* C2H5O6P in No. 14: ML-r2SCAN+rVV10 shifted to the HSE06 gap onset of direct absorption at 1 per μm 7.34 eV
* Ca2In2O5 in No. 46: ML-r2SCAN shifted to the HSE06 gap onset of direct absorption at 1 per μm 3.40 eV
* K8RbAg2Cl11 in No. 1: ML-r2SCAN+rVV10 shifted to the HSE06 gap onset of direct absorption at 1 per μm 5.43 eV
* Cs3K3Si4Te12 in P-6: ML-r2SCAN+rVV10 shifted to the HSE06 gap onset of direct absorption at 1 per μm 2.00 eV
* Mn2Sn3O8 in C2/m: ML-r2SCAN+U shifted to the HSE06 gap onset of direct absorption at 1 per μm 3.42 eV
* Na3Sc3TcO8 in No. 166: ML-r2SCAN shifted to the HSE06 gap onset of direct absorption at 1 per μm 3.71 eV
* Na4InAs3C2N6 in No. 9: ML-r2SCAN shifted to the HSE06 gap onset of direct absorption at 1 per μm 3.32 eV
* Al2Ga2BiS7 in No. 2: ML-r2SCAN+rVV10 shifted to the HSE06 gap onset of direct absorption at 1 per μm 2.58 eV
* HgV2O6 in C2/m: ML-r2SCAN shifted to the HSE06 gap onset of direct absorption at 1 per μm 3.60 eV
* Zn2(SO3)F2 in Pnma: ML-r2SCAN shifted to the HSE06 gap onset of direct absorption at 1 per μm 6.37 eV
* rubidium ruthenate(VI) (Rb2RuO4) in No. 14: ML-r2SCAN shifted to the HSE06 gap onset of direct absorption at 1 per μm 2.76 eV
* PoTeRh2Br2 in No. 121: ML-r2SCAN+rVV10 shifted to the HSE06 gap onset of direct absorption at 1 per μm 1.37 eV
* Tl6Sc4O9 in P-1: ML-r2SCAN shifted to the HSE06 gap onset of direct absorption at 1 per μm 2.36 eV
* C11H10CuN4S5 in No. 2: ML-r2SCAN+rVV10 shifted to the HSE06 gap onset of direct absorption at 1 per μm 1.83 eV
* FrKGeF6 in No. 218: ML-r2SCAN shifted to the HSE06 gap onset of direct absorption at 1 per μm 8.83 eV
* TlPbGaF6 in P312: ML-r2SCAN shifted to the HSE06 gap onset of direct absorption at 1 per μm 5.83 eV
* ZnSnGeO5 in No. 15: ML-r2SCAN shifted to the HSE06 gap onset of direct absorption at 1 per μm 4.08 eV
* BeH2I4 in No. 12: ML-r2SCAN+U+rVV10 shifted to the HSE06 gap onset of direct absorption at 1 per μm 3.92 eV
* Zr3GaO7 in No. 2: ML-r2SCAN shifted to the HSE06 gap onset of direct absorption at 1 per μm 2.18 eV
* calcium diiodide (CaI2) in No. 62: ML-r2SCAN shifted to the HSE06 gap with spin–orbit coupling onset of direct absorption at 1 per μm 4.76 eV
* Sr2SnS5 in No. 18: ML-r2SCAN+rVV10 shifted to the HSE06 gap onset of direct absorption at 1 per μm 2.38 eV
* lanthanum orthoniobate (LaNbO4) in No. 88: ML-r2SCAN shifted to the HSE06 gap onset of direct absorption at 1 per μm 5.95 eV
* Er2Cu2O7 in No. 227: ML-r2SCAN+U shifted to the HSE06 gap onset of direct absorption at 1 per μm 1.59 eV
* Ca4SbAsI2 in No. 10: ML-r2SCAN shifted to the HSE06 gap with spin–orbit coupling onset of direct absorption at 1 per μm 1.95 eV